Crystal, Space group, Functional, Remark, Top optical phonon [cm⁻¹]
C₆H₉NO₅S, P2₁, ML-r2SCAN, without LO-TO splitting, 3405
CaNdNiTaO6, Pmm2, ML-r2SCAN+U, without LO-TO splitting, 798
CaBiO₂I, P2₁/m, ML-r2SCAN, without LO-TO splitting, 547
Zr₃B₄N, R3̄m, ML-r2SCAN, without LO-TO splitting, 799
Fr₂CuI₄, Pnma, ML-r2SCAN+rVV10, without LO-TO splitting, 186
BaCaTi₂O₆, I4mm, ML-r2SCANh, without LO-TO splitting, 831
Ba₂TeMoO₈, I4̄, ML-r2SCAN, without LO-TO splitting, 851
NiHf₂O₄, Cm, ML-r2SCAN, without LO-TO splitting, 688
Ga₂GeTe₂, P3m1, ML-r2SCAN+U, without LO-TO splitting, 283
LiGaB₂O₅, C2/c, ML-r2SCAN, without LO-TO splitting, 1479
Na2S, P2/m, ML-r2SCAN, without LO-TO splitting, 260
La₂BiAsCl₂O₆, P2₁/c, ML-r2SCAN, without LO-TO splitting, 816
YInS₃, R3m, ML-r2SCAN+rVV10, without LO-TO splitting, 338
Lu4InGaO9, P1, ML-r2SCANh, without LO-TO splitting, 660
Li₃VO₄, P2/c, ML-r2SCAN, without LO-TO splitting, 790
La7Mo7O30, R-3, ML-PBEsol+U, without LO-TO splitting, 853
Ag₂SiSe₂As, P1̄, ML-r2SCAN, without LO-TO splitting, 460
RbAs₄F₁₃, I4̄, ML-r2SCAN, without LO-TO splitting, 660
Li₂CaMgAl₂N₄, Pc, ML-r2SCAN, without LO-TO splitting, 752
Zr4PtGa3, Pmm2, ML-r2SCAN, without LO-TO splitting, 246
KHoSe₂, R3̄m, ML-r2SCAN+rVV10, without LO-TO splitting, 187
CaCl2, P-62m, ML-r2SCAN+rVV10, without LO-TO splitting, 270
Sr₃ZnPtO₆, R3̄c, ML-r2SCAN+U, without LO-TO splitting, 638
Li4Mg2Si4Te11, P21, ML-r2SCAN+rVV10, without LO-TO splitting, 459